# Approximate values from a learned model for known or invented materials

Crystal	Functional	φ_Bn [eV]
Bi(0001) on BaO-ended BaZrO3(001) (cubic perovskite structure)	ML-r2SCAN+rVV10 with HSE06 band edges	2.84
Nb(110) on CdF2(111) (fluorite structure)	ML-r2SCAN+rVV10 with HSE06 band edges	0.17
nickel monoaluminide (110)/boron nitride (0001) (layered boron nitride type) stack	ML-r2SCAN+rVV10 with HSE06 band edges	3.66
nickel(111)/spinel-type magnesium gallate (001) stack	ML-r2SCAN+rVV10 with HSE06 band edges	1.68
lithium(110)/wurtzite-type aluminum nitride (10−10) stack	ML-r2SCAN+rVV10 with HSE06 band edges	2.55
barium(110)/germanium dioxide (0001) (quartz type) stack	ML-r2SCAN+rVV10 with HSE06 band edges	0.26
titanium nitride (001)/A-type sesquioxide-type lanthanum oxide (0001) stack	ML-r2SCAN+rVV10 with HSE06 band edges	1.27
NiAl(110) on ZnO(11−20) (wurtzite structure)	ML-r2SCAN+rVV10 with HSE06 band edges	-0.07